Surrogate-model predictions

| compound | method | remark | work of separation [J/m²] |
|---|---|---|---|
| Pm3̄m SrHg(111) grown on Fm3̄m Na₂Se(111) | surrogate r2SCAN+rVV10 | this method failed a lab check: work of separation | 0.4 |
| Pnma IrGe(001) on Pnnm CrB4(101) | surrogate r2SCAN+rVV10 | - | 2.8 |